All values below are estimates from a machine-learned model of what the named method would give, not calculations or measurements. Some random noise has been added.

[ML-predicted r²SCAN] The segregation energy (energy change on moving the dopant from inside the semiconductor to its most stable interface site) for carbon on a host lattice site at the interface between Al and Si(111) (remark: an idealized interface) is about -0.5 eV.
Turning to a pair made of a native F interstitial and Pd on the Ca site in fluorite CaF₂, the ML-predicted HSE pairing energy (energy released on pairing) for neutral defects amounts to about 6.2 eV.
The ML-predicted HSE data give the E_b (neutral defects, energy released on pairing) for a vacancy of Zr next to Ta on Zr's site in monoclinic ZrO2 (P21/c) as 3.7 eV.
The binding energy E_b (neutral pair from neutral constituents, isolated defects minus complex) that ML-predicted HSE assigns to Mg on Si's site next to Se on Ge's site in zinc-blende SiGe (F-43m, an ordered alloy) is 2.8 eV.
The table lists the ML-predicted r²SCAN segregation energy per atom (most stable interface position minus a position inside the semiconductor) for the Y3Si5/Ge(001) heterointerface hosting the N_Ge substitutional defect (remark: an idealized interface) as -2.34 eV.
This section concerns the complex formed when a single nitrogen interstitial joins a monovacancy with four Se substituted in its first shell in α-germanium, whose neutral-interstitial binding energy in ML-predicted HSE is 1.0 eV.
Note that the ML-predicted r²SCAN dopant segregation energy for the titanium interstitial at the LaGe/Si(111) interface (remark: an idealized interface) is about -1.1 eV.
The complex binding energy (neutral defects, positive means attraction) obtained with ML-predicted HSE for the Te–Co complex (Te_C–Coᵢ) in zinc blende carborundum is 0.2 eV.
The table lists the ML-predicted HSE binding energy (positive if they attract) (between neutral defects) for a complex of a Zn interstitial defect and a W-for-B substitution in zincblende boron nitride as 0.80 eV.
Question: For the Hf_i defect trapped by a single SiV defect in diamond-cubic Ge (Fd-3m), what is the interstitial trapping energy (energy before capture minus energy after, neutral charge states throughout) in ML-predicted HSE? Answer: about 3.8 eV.
Here the binding energy (positive if they attract) (between neutral defects) for the (Re(Zn) + V(O)) complex in monoclinic InGaZnO4 (P2/m, no. 10, ordered alloy phase) is given by ML-predicted HSE as -0.1 eV.
According to ML-predicted r²SCAN, the segregation energy (dopant energy at the best interface site minus that inside the semiconductor) for tin substituting for Si at the boundary between SiGe3(001) and a film of a-Al0.7Ca0.3O1.35 (remark: an idealized interface; a learned potential made the glass) equals about -0.85 eV.
In ML-predicted r²SCAN, the energy of segregation (dopant at the optimal interface site minus dopant in the semiconductor) associated with an interstitial sodium atom at the interface of SiGe(110) with an overlayer of TiAl (remark: an idealized interface) is -1.9 eV.
The ML-predicted r²SCAN+rVV10 functional places the work of separation after relaxation for the Pd(111)/MoC(10-10) (tungsten carbide type) junction incorporating carbon at a coverage of 1/2 ML (remark: this method has passed no lab check, and failed one on pairs that react) at 3.7 J m-2.
